Machine-learning estimates, not calculations

| crystal | symmetry | system | functional | result |
|---|---|---|---|---|
| HfO2 | Pca21 | iron migration by the interstitial mechanism, polar orthorhombic, charge 0 | ML-r2SCAN | migration barrier 1.58 eV |
| Y3Al5O12 | Ia-3d | La interstitial in charge state +3, garnet | estimated HSE06 | migration energy 1.55 eV |
| TiO2 | - | Y(i) carrying total charge +3, rutile | ML-predicted r2SCAN | migration energy 1.39 eV |
| diamond | - | +2 state of diffusing Ag interstitials | ML-r2SCAN | rate-limiting migration barrier 2.15 eV |
| cuprite Cu2O | - | Re_int carrying total charge +1 | estimated HSE06 | rate-limiting migration barrier 1.03 eV |
| ZrO2 | P21/c | Pd_int, q = +3, monoclinic | ML-r2SCAN | migration enthalpy 3.44 eV |
| GaAs | F-43m | Lu on Ga moving with a neighbouring V_Ga, q = -3, zinc-blende | ML-r2SCAN | kinetic barrier to long-range diffusion 2.23 eV |
| In2O3 | - | Ga_In-V_In pair with charge -3, bixbyite | ML-predicted HSE06 | long-range migration barrier 2.09 eV |
| GaSb | F-43m | Ta migration by the interstitial mechanism, zinc-blende, charge +3 | estimated r2SCAN | migration energy 1.63 eV |
| Al2O3 | C2/m | migration of interstitial Ta, θ-phase, charge 0 | ML-estimated r2SCAN | migration energy 0.83 eV |
| GaP | F-43m | Nb on interstitial sites, q = +3, zinc-blende | ML-predicted r2SCAN | rate-limiting migration barrier 1.67 eV |
| SiC | F-43m | Cu migration by the vacancy mechanism, 3C, on C's site, paired with a vacancy of C, charge +1 | ML-predicted r2SCAN | kinetic barrier to long-range diffusion 4.72 eV |
| Co | P63/mmc | N interstitial, hcp | estimated r2SCAN | migration enthalpy 1.09 eV |
| rutile GeO2 | - | C interstitial [-2] | surrogate r2SCAN | diffusion barrier 1.76 eV |
| SnO2 | P42/mnm | interstitial hydrogen diffusion, rutile, charge -1 | ML-predicted r2SCAN | activation energy for migration 0.59 eV |
| Y2O3 | Ia-3 | migration of interstitial W, bixbyite, charge +1 | estimated r2SCAN | kinetic barrier to long-range diffusion 1.94 eV |
| BAs | - | Hf_int carrying total charge +2, zinc-blende | ML-predicted r2SCAN | kinetic barrier to long-range diffusion 2.34 eV |
| Nb | - | vacancy-assisted Zn on Nb sites (with V_Nb), bcc | ML-estimated r2SCAN | hopping barrier for long-range diffusion 0.97 eV |
| silicon | - | Br_i in the -1 charge state | ML-r2SCAN | hopping barrier for long-range diffusion 1.17 eV |
| InGaZnO4 | - | As on interstitial sites in charge state +1, ordered crystalline | estimated HSE06 | rate-limiting migration barrier 0.84 eV |
| InP | F-43m | Mo migration by the interstitial mechanism, zinc-blende, charge +4 | surrogate r2SCAN | migration barrier 1.88 eV |
| zinc(II) oxide | - | interstitial vanadium diffusion, 4+ charge state | estimated DFT-r2SCAN | migration barrier 1.33 eV |
| TaN | P-6m2 | Co substituting N and migrating via a N vacancy, WC-type | ML-estimated r2SCAN | diffusion barrier 4.85 eV |
| CdTe | F-43m | Ti(i) in charge state 0, zinc-blende | estimated r2SCAN | rate-limiting migration barrier 0.69 eV |